Estimates, from a fitted model

Columns: ML-estimated formation enthalpy [eV/atom]; ML-estimated volume per atom V₀ [Å³ per atom]; ML-estimated thermal conductivity [W/(m K)]; ML-estimated Debye temperature Θ_D [K]; ML-estimated highest Γ-point phonon frequency [cm⁻¹]
LiNi2W3 is 0.00, 13.78, 23, 337, 401
Cu2.92Ag0.08PS4 is -0.37, 17.71, 1.7, 338, 510
LuSBr is -2.2, 27.6, 3.1, 182, 304
AsHO2 is -1.2, 12.73, 2.7, 257, 1985
OsCu22Ni3 is 0.04, 11.85, 75, 346, 280
La2SiSn2O9 is -3.0, 13.49, 2.2, 430, 920
Mg3Mo3Pb10S2O28 is -1.8, 15.00, 1.0, 242, 1065
ReNF4 is -1.7, 15.04, 1.7, 177, 1217
K9TcSb6Cl31 is -1.5, 29.6, 0.64, 175, 320
Gd2SiO5 is -3.7, 13.29, 2.7, 408, 986
LuNi4Au is -0.38, 13.82, 24, 312, 309
CsRbGdTaO5 is -3.0, 18.12, 1.4, 273, 805
YbLuO3 is -3.8, 13.30, 4.2, 390, 639
Tm2TeO2 (space group P-3m1, #164) is -3.3, 18.51, 4.1, 278, 491
KLuF4 is -4.0, 15.43, 3.0, 299, 450
InSn2 is -0.04, 26.7, 32, 144, 118
LaInNi is -0.51, 22.4, 9, 220, 186
MgGa2Cu is -0.19, 16.22, 61, 330, 271
Li4CdBr6 is -1.6, 23.8, 0.72, 190, 266
BaBiSbS4 is -0.9, 27.1, 0.62, 191, 339
Ni2Ge is -0.31, 11.61, 22, 339, 288
NaBH2CO5 is -1.8, 9.94, 1.5, 445, 3240
Tl2Cu2Se3O12 is -0.8, 14.55, 1.7, 246, 910
In2Cl is -0.61, 28.1, 5.5, 152, 162